Compound  Symmetry  Case  Functional  Surface energy σ [J m-2]
Lu3Hf3Ni9Ir  I4/mcm  (112) surface  ML-r²SCAN  2.0
WMo3C6 (11-22) surface  P63/mcm, no. 193  -  ML-r²SCAN  3.0
Ti4CaN5 (10-17) surface  P63/mmc, no. 194  -  ML-r²SCAN  1.8
PbZnSe2 (10-17) surface  R-3m, no. 166  -  ML-r²SCAN  0.2
Rh6Ru8B8Si7  Fm-3m  (111) surface  ML-r²SCAN  1.8
Sr2ZnReO6 (11-20) surface  R3m, no. 160  -  ML-GGA-PBEsol  0.8
LiPaAsO  P4/nmm  (103) surface  ML-r²SCAN  0.9
AgCuSiS3 (110) surface  Cc, no. 9  -  ML-r²SCAN  0.4